Machine-learning estimates, not calculations

formula	symmetry	case	theory	result
HfO2	Pca21	Mg on Hf's site next to interstitial O	ML-HSE06	association energy (neutral pair from neutral constituents, energy cost of separating the pair) 1.59 eV
wurtzite GaN	P63mc	interstitial Co next to interstitial Cr	ML-HSE06	association energy ((Co_{i}-Cr_{i})•••• from Co_{i}•• + Cr_{i}••, energy cost of separating the pair) -1.26 eV
wurtzite aluminium nitride	-	complex of potassium replacing aluminum and barium replacing aluminum	surrogate HSE06	association energy ((Ba_{Al}-K_{Al})′′′ from Ba_{Al}′ + K_{Al}′′, energy cost of separating the pair) -0.37 eV
zinc-blende GaAs	F-43m	Ba on Ga's site next to Re on Ga's site	ML-estimated HSE06	association energy (neutral pair from neutral constituents, energy cost of separating the pair) 0.82 eV
alpha-quartz SiO2	P3221	Ge on Si's site next to Sc on Si's site	ML-HSE06	association energy ((Ge_{Si}-Sc_{Si})× from Ge_{Si}× + Sc_{Si}×, energy cost of separating the pair) 0.11 eV